# Approximate values from a learned model (not first-principles results)

We ran ML-r2SCAN+rVV10 on hexagonal La₃LiSnSe₇ [P6₃] (at 300 K) and found that its frequency at 50% cumulative lattice thermal conductivity is 31.0 1/cm.